Surrogate-model predictions

1. wurtzite ZnO (P63mc), single C atom replacing O with substitutional Si on the Zn site as its nearest neighbour: ML-estimated HSE06 (remark: shallow levels aren't counted) transition level below conduction band (+1/0) 0.02 eV
2. α-alumina (R-3c, rhombohedral), complex formed by the vanadium interstitial and fluorine on the oxygen site: ML-HSE06 hybrid DFT (remark: shallow levels aren't counted) charge-state transition level (+4/+3) under the CBM 6.24 eV
3. fluorite CaF2, nearest-neighbor pair of interstitial calcium and a nitrogen atom occupying a fluorine site: surrogate HSE06 (remark: shallow levels aren't counted) transition level below conduction band (+4/+3) 7.89 eV
4. bulk hexagonal BN, Zn on B's site next to interstitial B: surrogate HSE06 (remark: shallow levels aren't counted) +1/0 thermodynamic level below the CBM 3.38 eV
5. wurtzite AlN (P63mc), Lu substituting for Al beside a Fe_Al substitution: ML-predicted HSE06 (remark: shallow levels aren't counted) charge transition level (+1/0) below the conduction band minimum 5.08 eV